Y2Ag7Ge12 in #156 | ML-DFT-r2SCAN | ε2^inter(1.5 eV): 37.3
In2VO3(BiO4) in #8 | ML-r²SCAN + SOC | SOC-induced valence-band spin splitting: 4.91 meV
Si2Ni2Hg2As5Ir4 in Amm2 | ML-DFT-r2SCAN | vibrational Helmholtz free energy at 298 K: -22 meV atom⁻¹
Li6MoC5N8 in P21 | ML-DFT-r2SCAN | energy offset between the first and second valence bands: 0.008 eV
Cd2As2S5 in #164 | ML-DFT-r2SCAN | estimated Eg^dir: 1.42 eV
LaTiZnAg in #99 | ML-DFT-r2SCAN | mean imaginary part of the interband dielectric function from 800 to 2500 nm: 42.9
V8Sn3GePb4O32 in P21 | ML-DFT-HSE06 | αe: 58.2 Å³ per formula unit
Tl3MnO4 in #42 | ML-r²SCAN+U | Curie-Weiss temperature θCW: 0 K